A fitted model's guesses for materials that may not exist

Li$_{6}$Cd$_{4}$W$_{5}$S$_{20}$ (R-3m) | ML-r²SCAN+rVV10 (remark: without LO-TO splitting) | highest optical phonon frequency at Γ: 502 cm⁻¹
Hg3BeTe4 (Pmn21) | ML-r²SCAN+rVV10 (remark: without LO-TO splitting) | highest optical phonon frequency at Γ: 422 cm⁻¹